Neural-network predictions for known or invented materials:

When the ZnNi2O6(10-10) surface (space group P63/mcm) (from the bulk band edges) is calculated with ML-HSE06, the E_vac − E_VBM is 8.14 eV.

When one aluminum and one palladium atom with their lattice sites swapped in LaPd2Al (space group Pnma) (charge: 0) is calculated with ML-r²SCAN, the formation energy of a close antisite pair is 0.96 eV.

We ran ML-r²SCAN on Pr5ZrTiSi4 (space group I4/mmm) and found that its formation energy is -0.63 eV per atom.

We ran ML-r2SCAN+rVV10 on tetragonal CoPt(100) deposited on monoclinic Ga2O3(100) (remark: this method failed a lab check) and found that its ideal work of separation (W_sep) is 1.29 J/m2.

When CsRb3BrCl3 (space group P-1) is calculated with ML-r²SCAN, the electron effective mass m* is 0.43 m_0.

We ran ML-r²SCAN on HfZrSi4 (space group Amm2) and found that its plasma frequency ωp is 3.43 eV.

When amorphous As27B10Si12Te51 is calculated with ML-r2SCAN+D3 (remark: a learned potential made the glass), the formation energy is 0.02 eV per atom.

We ran ML-r2SCAN+rVV10 on LiGa(NH2)4 (space group P21/c) and found that its mh is 6.3 m_0.